# Estimates from a network trained on simulations for materials that may not exist

[ML-DFT-r2SCAN] HfNi₂Cd₃ (space group P1̄, #2): bare plasma frequency ωpl = 3.6 eV
[ML-DFT-r2SCAN] Ba2RhTaO6 (space group Fm-3m), at 300 K: phonon thermal conductivity of the isotopically pure crystal = 10 W/mK
[ML-DFT-r2SCAN] Au₃Zr on top of SiO₂ (remark: a learned potential made the glass): unrelaxed work of separation = 0.5 J/m2
[ML-r2SCAN+rVV10] CsIF4 (space group I4/mcm) (remark: without LO-TO splitting): highest phonon wavenumber at q = 0 (without LO–TO splitting) = 528 cm⁻¹
[ML-r2SCAN+U+rVV10] Al2SrBr8 (space group C2/c): estimated band-gap energy = 4.7 eV
[ML-DFT-HSE06] FePd₉O₁₀ (space group P2/m, #10): estimated band-gap energy = 0.2 eV
[ML-DFT-r2SCAN] BiZnF₅ (space group Cmc2₁, #36): total (electronic + ionic) dielectric constant = 14
[ML-r2SCAN+rVV10 with HSE06 band edges] Nb₅N₆ (0001) [P6₃/mcm] on a CaGe₂O₅ (100) [P1̄] substrate (remark: this method failed a lab check): Schottky barrier Φn = 0.7 eV
[ML-DFT-HSE06] LiSbSe₃ (space group R3̄, #148): estimated band-gap energy = 1.2 eV
[ML-RPBE] vanadium (space group P6₃/mmc, #194), (0001)-oriented surface: *CO adsorption energy ΔE from RPBE = -2.5 eV
[ML-DFT-r2SCAN] Sc₂VN₃ (space group Immm, #71): bulk resistivity at room temperature = 60 uOhm cm
[ML-DFT-r2SCAN] AlGaAs₂ (110) covered by Ca₅Si₃: interfacial energy = -0.6 J/m2
[ML-r2SCAN+rVV10] BaLaAuS₃ (space group P4/mmm, #123): modulus of rigidity (G) = 25 GPa
[ML-r2SCAN+rVV10] YAl₃F₁₂ (space group Pm3̄m, #221): estimated band-gap energy = 7.7 eV
[ML-DFT-r2SCAN] TaPd₃ (space group Pmmn, #59): bare plasma frequency ωpl = 3.8 eV
[ML-r2SCAN+rVV10] Cs₂CoPd₂Se₄ (space group P222₁, #17): effective mass of a hole (m*h) = 4 m_0